crystal & space group & method & remark & result \\
\hline
hexagonal scandium diboride (11$\bar{2}$0)/cubic lithium chloride (100) contact & - & ML-r2SCAN+rVV10 with HSE06 band edges & this method failed a lab check & electron barrier 3.34 eV \\
rhombohedral SrHf(BO$_{3}$)$_{2}$ & No. 148 & ML-r2SCAN0 & - & static dielectric constant 10.1 \\